# Approximate values from a learned model for possibly hypothetical materials (not simulated directly)

Calculations on PtPb4 in contact with AlGaN2(000-1) with ML-r²SCAN yield an interfacial energy per unit area (γ_int) of 1.98 J/m2.
With ML-r²SCAN, we obtain for Tb in contact with AlSb(001) an interfacial energy per unit area (γ_int) of -1.89 J/m2.
With ML-r²SCAN, we obtain for V3Si on GaN(10-10) an interfacial energy per unit area (γ_int) of 1.52 J/m2.
Calculations on NbO on H-terminated diamond(111) with ML-r²SCAN yield an interfacial energy per unit area (γ_int) of -0.98 J/m2.